Estimates, from a fitted model

Columns: ML-estimated θ_D [kelvin]; ML-estimated heat of formation [eV/atom]
Dy7 Fe1 Ga21 is 310, -0.54
Mn<sub>0.9</sub>Ni<sub>0.1</sub>S is 324, -0.94
SmCuSb is 285, -0.80
Hg5 Ni2 is 152, 0.00
Fe4 La1 Si12 is 665, -0.36
Cr1 Mn2 O9 Sr2 is 404, -2.38
Li2 Ni3 Se1 is 343, -0.46
Co4 Ge12 Ho7 Tl1 is 297, -0.68
Ga1 Sc1 Sr2 Te5 is 188, -1.36
Fe1 P1 Re1 is 464, -0.39
SrCu<sub>2</sub>As<sub>1.89</sub>Sb<sub>0.11</sub> is 250, -0.59
Ru3 Si1 is 431, -0.27
Mg<sub>0.2</sub>B<sub>0.8</sub>Mn<sub>6</sub>Sn<sub>6</sub> (space group P6/mmm) is 316, -0.09
In0.9Cd0.1 is 116, -0.04
Ge1 S7 is 200, -0.17
Sr<sub>0.007</sub>Eu<sub>0.133</sub>Co<sub>4</sub>Sb<sub>11.68</sub> (space group Im-3) is 303, -0.18
Ta4SiPd is 316, -0.40
SrPd2B is 244, -0.54
Ca2 H6 W1 is 401, -0.39
Ge6 Ir7 Lu4 is 286, -0.89
Mo1 Nb1 Ti1 is 341, -0.12
Al2 Ca5 Cd1 is 283, -0.28
As3 Sc4 Se1 is 377, -1.61
Au1 Nd1 Si1 is 261, -0.86
SCl4 is 151, -0.30
Ga1 Ir1 Si1 is 332, -0.54
P1 Y3 (space group Pnma) is 289, -0.93
Ni2As5 is 337, -0.23
Mg2 Si2 Yb1 is 374, -0.44
TbPtB is 260, -0.89
YAuSc0.1As1.9 is 240, -0.87
SnPd2O is 206, -0.85